Al2InGe3N7 (space group No. 4); ML-r2SCAN; predicted lowest direct bandgap 2.74 eV
Mn6H8Br2N2Pd (space group No. 13); ML-HSE06; predicted lowest direct bandgap 2.64 eV
C6H15F4SbS (space group No. 2); ML-r2SCAN+rVV10; predicted lowest direct bandgap 4.60 eV
Na2Be3(PO4)2(OH)2 (space group C2/m); ML-r2SCAN+U; predicted lowest direct bandgap 6.22 eV
ordered Ba0.75Sr0.25ZrO3 (space group No. 166); ML-HSE06; predicted lowest direct bandgap 4.81 eV
TiMnO4 (space group No. 57); ML-r2SCAN+U; predicted lowest direct bandgap 1.64 eV
In2Ge2O5 (space group No. 2); ML-HSE06; predicted lowest direct bandgap 2.22 eV
WTe7O24 (space group No. 2); ML-r2SCAN; predicted lowest direct bandgap 2.04 eV